Estimated by a model fitted to DFT

ML-predicted r²SCAN+rVV10 run on I4/mcm BaTe2(101) on Fm-3m TbN(100) finished: work of separation W_sep = 0.7 J m⁻²
ML-predicted r²SCAN+rVV10 run on P-3m1 SiTe2(10-10) on Pnnm RuSb2(010) (remark: this method failed a lab check: work of separation) finished: work of separation W_sep = 0.9 J m⁻²
ML-predicted r²SCAN+rVV10 run on P-62m Pd2Si(11-21) on Imma BaAg2(011) finished: work of separation W_sep = 1.8 J m⁻²
ML-predicted r²SCAN+rVV10 run on film of NbAs(001) (I41md) on CsBr(110) (Pm-3m) (remark: this method failed a lab check: work of separation) finished: work of separation W_sep = 0.8 J m⁻²
ML-predicted r²SCAN+rVV10 run on film of ZrSi2(010) (Cmcm) on ZrB12(100) (Fm-3m) finished: work of separation W_sep = 4.2 J m⁻²
ML-predicted r²SCAN+rVV10 run on Cmcm ScSi(010) on R-3m Bi(0001) finished: work of separation W_sep = 0.9 J m⁻²
ML-predicted r²SCAN+rVV10 run on film of HfB2(10-11) (P6/mmm) on Mg2Si(110) (Fm-3m) (remark: this method failed a lab check: work of separation) finished: work of separation W_sep = 2.5 J m⁻²
ML-predicted r²SCAN+rVV10 run on film of Cu(111) (Fm-3m) on Lu(10-10) (P63/mmc) finished: work of separation W_sep = 3.3 J m⁻²